Surrogate-model predictions

CaF2 (Fm-3m), Re on Ca's site next to Zn on Ca's site by ML-predicted HSE (remark: shallow levels aren't counted) => donor level (1+/0) above Ev 6.53 eV
MoS2 (P63/mmc), H migration by the interstitial mechanism, bulk 2H, charge -1 by ML-r²SCAN => migration barrier 0.75 eV